# Approximate values from a learned model for real and hypothetical materials (not first-principles results)

| Formula | Space group | System | Theory | Remark | Result |
|---|---|---|---|---|---|
| Zr₃AlN(001)/RuGa₂(111) interface | - | - | ML-r²SCAN+rVV10 with HSE06 band edges | this method failed a lab check | electron barrier 0.79 eV |
| VNi2P3 | Pmc21 | (110) surface | ML-DFT (r2SCAN) | - | work function 5.09 eV |
| Li2SnI6 | P-31m | (10-11) surface | ML-r²SCAN+D4 | - | surface energy 0.14 J/m2 |
| BaCaPd₂Mn₂ | P3̄m1 | - | ML-DFT (r2SCAN) | - | shear modulus 21.2 GPa |
| Ge₂VS₇ | C2/m | - | ML-r²SCAN+rVV10 | - | bulk modulus 19.9 GPa |
| Si(100)/BiSe₂(100) | - | - | ML-r²SCAN+rVV10 with HSE06 band edges | - | valence offset (film less substrate) -0.12 eV |
| La7Fe3Ag7SnRh21 | C2/m | - | ML-DFT (r2SCAN) | - | shear modulus 46.8 GPa |
| HoOs3B2 | P6/mmm | - | ML-DFT (r2SCAN) | - | shear modulus 131 GPa |